Estimates for ideal, clean interfaces

formula	theory	remark	work of separation [J/m²]
titanium aluminide (101)–yttrium disilicate (110) (thortveitite type) interface	ML-r2SCAN+rVV10	this method failed a lab check: a work of adhesion's change between two substrates	1.2
cubic palladium(111) on a cubic PdGa(111) substrate	ML-r2SCAN+rVV10	-	3.33
Pm-3m NiAl(110) on Cmcm CaAg(010)	ML-r2SCAN+rVV10	-	1.86
orthorhombic germanium difluoride (100) on a rhombohedral indium borate (101̄4) substrate	ML-r2SCAN+rVV10	-	0.78
Pnma PtSi(101) on C2/m Pt3Si(10-1)	ML-r2SCAN+rVV10	-	3.03
orthorhombic nickel monoboride (110) on a cubic lanthanum nitride (100) substrate	ML-r2SCAN+rVV10	this method failed a lab check: work of separation	2.71
cubic magnesium scandium sulfide (100) on a cubic calcium pyrotantalate (100) substrate	ML-r2SCAN+rVV10	-	1.89
orthorhombic titanium digermanide (010) on a cubic boron phosphide (110) substrate	ML-r2SCAN+rVV10	this method failed a lab check: work of separation	2.24
orthorhombic RbO(011) on a cubic zirconia(110) substrate	ML-r2SCAN+rVV10	-	0.49
tetragonal copper indium diselenide (110) on a cubic beryllium sulfide (110) substrate	ML-r2SCAN+rVV10	-	0.23
cubic Ni₃Ge(100) on an orthorhombic iridium monosilicide (011) substrate	ML-r2SCAN+rVV10	-	4.33
cubic molybdenum(110) on a hexagonal pentatitanium trisilicide (0001) substrate	ML-r2SCAN+rVV10	-	4.32
Im-3m Mo(100) on I4/m Ti5Te4(110)	ML-r2SCAN+rVV10	-	2.38
hexagonal LaZn₅(112̄1) on a rhombohedral nickel titanate (101̄1) substrate	ML-r2SCAN+rVV10	this method failed a lab check: work of separation	1.49
Pnnm PtO2(100) on Fm-3m KCl(110)	ML-r2SCAN+rVV10	-	1.03
cubic cadmium sulfide (100) on a tetragonal barium titanate (110) substrate	ML-r2SCAN+rVV10	-	0.75